Estimates from a network trained on simulations (not calculations):

Calculations on aluminum chloride (AlCl3) (space group P6_3/m) with ML-r2SCAN and r2SCAN+rVV10 yield a reflectance below the gap of 0.0676.
Calculations on CdBPS (space group P-42m) with ML-r²SCAN yield a reflectance below the gap of 0.222.
With ML-r2SCAN and r2SCAN+rVV10, we obtain for PbSc2Te3Se (space group Pnma) a reflectance below the gap of 0.314.
Calculations on Ta2TlInH4Cl12 (space group Pna21) with ML-HSE yield a reflectance below the gap of 0.083.
Calculations on Nd6Ag6Mo2BrO15F5 (space group P3m1) with ML-HSE yield a reflectance below the gap of 0.108.
With ML-HSE, we obtain for NiTiF6 (space group P-1) a reflectance below the gap of 0.0508.
With ML-HSE, we obtain for HfGaO3 (space group P-1) a reflectance below the gap of 0.123.
Calculations on AlVO(BO3) (space group Pnma) with ML-HSE yield a reflectance below the gap of 0.085.
Calculations on HfZrCu2F12 (space group P-1) with ML-r2SCAN+U and HSE06 yield a reflectance below the gap of 0.0418.
Calculations on ZrV4ZnNiO13 (space group Imma) with ML-HSE yield a reflectance below the gap of 0.138.
With ML-HSE, we obtain for K2GdPBrO6 (space group Pmm2) a reflectance below the gap of 0.0631.
With ML-HSE, we obtain for NaSmS2 (space group R-3m) a reflectance below the gap of 0.137.
Calculations on CdInPS (space group R3m) with ML-HSE yield a reflectance below the gap of 0.202.
Calculations on Y2GeTe4 (space group R-3m) with ML-HSE yield a reflectance below the gap of 0.286.
With ML-r²SCAN, we obtain for BaTeO3 (space group P21/m) a reflectance below the gap of 0.098.
With ML-r²SCAN, we obtain for lutetium fluoride (LuF3) (space group Cmcm) a reflectance below the gap of 0.0522.
With ML-r2SCAN and r2SCAN+rVV10, we obtain for Al7In9Bi3Sb6As7 (space group P-1) a reflectance below the gap of 0.323.
Calculations on sodium fluoride (NaF) (space group Fm-3m) with ML-r²SCAN yield a reflectance below the gap of 0.0271.
With ML-HSE, we obtain for CsC4O3N2H4Cl (space group P-1) a reflectance below the gap of 0.0527.
With ML-HSE, we obtain for LiZn(CO3)(OH) (space group Pmn2_1) a reflectance below the gap of 0.0492.
Calculations on copper(II) chromate (CuCrO4) (space group R3c) with ML-r2SCAN+U and HSE06 yield a reflectance below the gap of 0.124.
With ML-r2SCAN+U and HSE06, we obtain for ZnCuO2 (space group Pna2_1) a reflectance below the gap of 0.124.
With ML-HSE, we obtain for RhAlSc4S8 (space group F-43m) a reflectance below the gap of 0.222.
With ML-HSE, we obtain for BiFe(GaO3)2 (space group R-3) a reflectance below the gap of 0.142.